* BBiTe3 (P-31m): ML-HSE06+D3 estimated energy band gap 0.97 eV
* FH2O2Y (P21/m): ML-HSE estimated energy band gap 6.67 eV
* Sr4Al2In6As4P3N (P1): ML-HSE estimated energy band gap 1.14 eV
* O4PdY2 (Cmmm): ML-HSE estimated energy band gap 2.32 eV
* Si2S3Cl2 (C2/m): ML-HSE06+D3 estimated energy band gap 4.43 eV
* GeN4SiZn2 (Pc): ML-HSE estimated energy band gap 4.14 eV
* PS3V2 (P21): ML-HSE estimated energy band gap 0.61 eV
* BiORh (P-6m2): ML-HSE estimated energy band gap 0.00 eV
* BiIn4Mg4SSn3 (R-3m): ML-HSE estimated energy band gap 0.00 eV
* B4ScW (Immm): ML-HSE estimated energy band gap 0.00 eV
* Sc7MoB24O48 (P1): ML-DD-RSH-CAM with spin-orbit coupling estimated energy band gap 5.94 eV
* AlLa6Se5 (C2/m): ML-HSE estimated energy band gap 0.00 eV